Q: What does ML-HSE06 give for amorphous As40Sc32Y28 oxide (remark: a learned potential made the glass)?
A: The predicted gap with tail states is 4.9 eV.

Q: What does ML-HSE06 give for amorphous Sb12Se81Si7 (remark: a learned potential made the glass)?
A: The predicted gap without tail states is 1.9 eV.

Task: estimate the ML-r2SCAN result for amorphous Al0.74Y0.19Si0.07O1.535 (remark: a learned potential made the glass).
Answer: predicted gap with tail states 4.3 eV

Task: estimate the ML-r2SCAN result for amorphous Sc41Ga38Sr12Ta9 oxide (remark: a learned potential made the glass).
Answer: predicted gap with tail states 3.9 eV

Task: estimate the ML-r2SCAN+D3 result for amorphous Ge9Se67Si24 (remark: a learned potential made the glass).
Answer: predicted gap without tail states 2.1 eV

Q: What does ML-r2SCAN+D3 give for amorphous Ga7Si13Te80 (remark: a learned potential made the glass)?
A: The predicted gap without tail states is 1.0 eV.

Task: estimate the ML-HSE06 result for amorphous Si0.85Ta0.15O2.075 (remark: a learned potential made the glass).
Answer: predicted gap with tail states 5.7 eV

Task: estimate the ML-r2SCAN+D3 result for amorphous As31Ga9Ge5S27Se28 (remark: a learned potential made the glass).
Answer: predicted gap without tail states 1.7 eV

Task: estimate the ML-HSE06 result for amorphous La37Si33Mg30 oxide (remark: a learned potential made the glass).
Answer: predicted gap with tail states 5.4 eV

Q: What does ML-r2SCAN+D3 give for amorphous Ge36Se21Si32Te11 (remark: a learned potential made the glass)?
A: The predicted gap without tail states is 1.3 eV.

Task: estimate the ML-r2SCAN result for amorphous Si0.91Sc0.09OxNy (N/(N+O) = 0.14) (remark: a learned potential made the glass).
Answer: predicted gap with tail states 3.7 eV

Task: estimate the ML-r2SCAN result for amorphous Si77Ta23 oxynitride with 35% N (remark: a learned potential made the glass).
Answer: predicted gap with tail states 2.4 eV

Task: estimate the ML-HSE06 result for amorphous Ga0.61Mg0.39O1.305 (remark: a learned potential made the glass).
Answer: predicted gap with tail states 4.2 eV

Q: What does ML-r2SCAN give for amorphous Si0.64La0.36OxNy (N/(N+O) = 0.07) (remark: a learned potential made the glass)?
A: The predicted gap with tail states is 4.0 eV.

Task: estimate the ML-HSE06 result for amorphous Al48Si33La19 oxide (remark: a learned potential made the glass).
Answer: predicted gap with tail states 5.6 eV

Task: estimate the ML-r2SCAN+D3 result for amorphous As4Se79Si17 (remark: a learned potential made the glass).
Answer: predicted gap without tail states 1.9 eV

Q: What does ML-HSE06 give for amorphous As23Ga17Ge11S49 (remark: a learned potential made the glass)?
A: The predicted gap without tail states is 2.3 eV.

Q: What does ML-HSE06 give for amorphous Ga38Sb14Se16Si12Te20 (remark: a learned potential made the glass)?
A: The predicted gap without tail states is 1.7 eV.

Task: estimate the ML-r2SCAN result for amorphous Si0.55Al0.45OxNy (N/(N+O) = 0.33) (remark: a learned potential made the glass).
Answer: predicted gap with tail states 3.6 eV

Q: What does ML-r2SCAN give for amorphous Sb41Y38Sr21 oxide (remark: a learned potential made the glass)?
A: The predicted gap with tail states is 3.3 eV.

Task: estimate the ML-r2SCAN result for amorphous La0.53Si0.25Al0.22O1.625 (remark: a learned potential made the glass).
Answer: predicted gap with tail states 4.3 eV

Q: What does ML-HSE06 give for amorphous Si0.94Sc0.06OxNy (N/(N+O) = 0.12) (remark: a learned potential made the glass)?
A: The predicted gap with tail states is 4.9 eV.

Q: What does ML-HSE06 give for amorphous Ge28Ga6Si9Te49Se8 (remark: a learned potential made the glass)?
A: The predicted gap without tail states is 1.5 eV.

Task: estimate the ML-r2SCAN+D3 result for amorphous Ge7S53Sb21Te19 (remark: a learned potential made the glass).
Answer: predicted gap without tail states 1.4 eV